Surrogate-model predictions

Q: What does surrogate DFT-HSE06 give for a Cr_i-H_i pair in diamond (carbon)?
A: The E_bind (Cr_i^• + H_i^× -> (Cr_i-H_i)^•, positive = bound) is 2.9 eV.